This document contains no calculations or measurements, only machine-learned estimates of what each named method would give. Some random noise has been added.

The Eb (energy released on pairing) for neutral pair from neutral constituents that ML-estimated HSE06 hybrid DFT assigns to interstitial Fe next to interstitial O in 4H-SiC (P63mc) is 2.6 eV.
For the interstitial detachment energy (cost of moving the added interstitial far from the cluster, all species neutral) for the chlorine interstitial attached to the vacancy-dopant cluster C2V in Si, the ML-estimated HSE06 hybrid DFT value is 4.5 eV.
For reference, the ML-estimated HSE06 hybrid DFT binding energy of the complex for neutral defects (energy cost of separating the pair) for the Hf–S complex (Hf_Ge–Sᵢ) in diamond-cubic germanium (#227) is 2.09 eV.
For Ag(111) deposited over 3.4 atoms/nm² of nitrogen on Ru-terminated RuSi(111) (remark: this method has passed no lab check, and failed one on pairs that react), we find the ML-estimated r2SCAN+rVV10 relaxed work of adhesion to be 2.1 J/m².
For an interstitial nickel atom at the plane of contact between Cd and Si(001) (remark: an idealized interface), the ML-estimated r2SCAN meta-GGA segregation energy (energy change on moving the dopant from inside the semiconductor to its most stable interface site) is about -0.66 eV.
Our ML-estimated r2SCAN meta-GGA estimate of the best-site segregation energy for the Zr2Si (relaxed from COD 2310931)/SiGe(001) heterointerface hosting an extra carbon atom between lattice sites (remark: an idealized interface) is about -3.34 eV.
For reference, the ML-estimated HSE06 hybrid DFT overall cluster binding energy (all species neutral, positive when more stable than the fully separated parts) for the Se2V cluster in diamond cubic Si (Fd-3m) is about 5.6 eV.
The ML-estimated r2SCAN+rVV10 result for the interfacial work of separation of V(110) in contact with TeO2(101) across an interface containing magnesium at 10.4 atoms per nm² (remark: this method failed a lab check: a work of adhesion's change between two substrates) is 2.5 J/m².
Note on Ta(110) deposited over 11.4 atoms of phosphorus per square nanometre on GaN(10-10) (remark: not checked against measurements): interfacial work of separation (both surfaces relaxed, impurity retained by the one that binds it more strongly) with ML-estimated r2SCAN meta-GGA is about 0.36 J/m².
For a single tungsten interstitial at the boundary between Si(001) and a film of Cr (remark: an idealized interface), the ML-estimated r2SCAN meta-GGA interfacial segregation energy is -2.85 eV.
For a Li–Cl defect pair (Li(In)–Cl(i)) in ZB InP, the ML-estimated HSE06 hybrid DFT complex binding energy (energy cost of separating the pair) for neutral defects is about 1.2 eV.
If ML-estimated HSE06 hybrid DFT is used for diamond-cubic germanium (Fd-3m) containing the B_i defect attached to a monovacancy with two Si substituted in its first shell, the resulting trapping energy (energy released when the neutral cluster binds one more neutral interstitial) is 6.4 eV.
